Surrogate-model predictions

compound  symmetry  system  theory  binding energy of the -1 complex [eV]
monoclinic HfO2  P21/c  first-neighbour pair formed by O on the Hf sublattice and Sn on the Hf sublattice  ML-HSE06  0.3